Estimates, from a fitted model

For each compound: ML-estimated enthalpy of formation [eV/atom]; ML-estimated melting point [K]; ML-estimated average atomic volume [Å³ per atom]
calcium hydride fluoride (CaHF) | -2.46 1420 13.22
tin tetrachloride (SnCl$_4$) | -1.07 290 31.7
Zr7N4 | -1.53 2614 15.31
Ti$_{0.42}$Sr$_{0.6}$O$_2$ | -2.78 1653 12.29
In2CuI6O25 | -0.45 725 15.19
Cs$_5$SbSe$_3$Cl$_2$ | -1.46 851 40.6
Tl$_3$SnCl$_5$ (P2$_1$2$_1$2$_1$, no. 19) | -1.08 577 29.7
Sb$_2$H$_3$ | 0.20 361 18.40